Within ML-r²SCAN+rVV10, the (110) surface plane of SrScRhO$_4$ (I$\bar{4}$, #82) is found to have an E$_{vac}$ − E$_{VBM}$ of 3.7 eV.
The (20-1) surface of RbHf4Ta2N9 (C2/m) was studied in ML-r2SCAN meta-GGA, where its E$_{vac}$ − E$_{VBM}$ equals 3.8 eV.
Within ML-r2SCAN meta-GGA, the (010) surface of Ra2WO5 (P212121) is found to have an E$_{vac}$ − E$_{VBM}$ of 4.2 eV.
The (010) surface plane of P$_2$Se$_3$ (P2$_1$/c, #14) was studied in ML-r²SCAN+D4, where its E$_{vac}$ − E$_{VBM}$ equals 5.6 eV.
Within ML-r²SCAN+rVV10, the (100) surface of Zn2BeTe3 (Cmc21) is found to have an E$_{vac}$ − E$_{VBM}$ of 5.6 eV.
The (001) surface plane of Cr$_2$CuBi$_4$O$_{13}$ (P$\bar{1}$, #2) was studied in ML-r²SCAN+U, where its E$_{vac}$ − E$_{VBM}$ equals 6.8 eV.
The (001) surface plane of AgHgTeI (Pmma, #51) was studied in ML-r²SCAN+rVV10, where its E$_{vac}$ − E$_{VBM}$ equals 5.8 eV.
The (01-11) surface of GaSCl (P3m1) was studied in ML-r²SCAN+rVV10, where its E$_{vac}$ − E$_{VBM}$ equals 7.2 eV.
The (101) surface of K5O2(CuO3)(CuO4) (P21) was studied in ML-r2SCAN meta-GGA, where its E$_{vac}$ − E$_{VBM}$ equals 3.6 eV.
Within ML-r2SCAN meta-GGA, the (110) surface plane of IrAsSe (Pmn2$_1$, #31) is found to have an E$_{vac}$ − E$_{VBM}$ of 5.2 eV.
The (001) surface plane of Li$_6$FeSn$_8$Cl$_{24}$ (C2, #5) was studied in ML-r2SCAN meta-GGA, where its E$_{vac}$ − E$_{VBM}$ equals 5.6 eV.
Within ML-r2SCAN meta-GGA, the ($\bar{2}$13) surface plane of Mg$_2$SnO$_3$ (P$\bar{1}$, #2) is found to have an E$_{vac}$ − E$_{VBM}$ of 4.7 eV.
The (10$\bar{1}$0) surface plane of MoO$_3$ (P6$_3$/m, #176) was studied in ML-r²SCAN+U+rVV10, where its E$_{vac}$ − E$_{VBM}$ equals 8.7 eV.
The (0001) surface plane of Li$_4$SrP$_2$ (R$\bar{3}$m, #166) was studied in ML-r²SCAN+rVV10, where its E$_{vac}$ − E$_{VBM}$ equals 3.3 eV.
The (001) surface plane of PdSeS (P2$_1$/c, #14) was studied in ML-r²SCAN+rVV10, where its E$_{vac}$ − E$_{VBM}$ equals 5.1 eV.
The (110) surface plane of Bi$_{12}$SiO$_{20}$ (I$\bar{4}$, #82) was studied in ML-r2SCAN meta-GGA, where its E$_{vac}$ − E$_{VBM}$ equals 5.3 eV.